Q: What does ML-r²SCAN give for NaTi₂(VO₄)₃ (No. 167)?
A: The static dielectric constant is 28.

Q: What does ML-r²SCAN give for BaYScZrO6 (R3)?
A: The static dielectric constant is 27.

Task: estimate the ML-r²SCAN+U+rVV10 and HSE06 result for gallium oxychloride (No. 59).
Answer: static dielectric constant 8

Q: What does ML-r²SCAN give for CsRb₇Ta₇AsSe₂₄ (No. 115)?
A: The static dielectric constant is 9.

Task: estimate the ML-r²SCAN and r²SCAN+rVV10 result for Pt₂SnS₆ (No. 12).
Answer: static dielectric constant 13

Task: estimate the ML-r²SCAN+U and HSE06 result for NbIn₂MoAsO₉ (No. 12).
Answer: static dielectric constant 39

Q: What does ML-r²SCAN give for RhAsP (No. 14)?
A: The static dielectric constant is 28.

Task: estimate the ML-r²SCAN result for Te₆S₃O₂₀ (No. 31).
Answer: static dielectric constant 19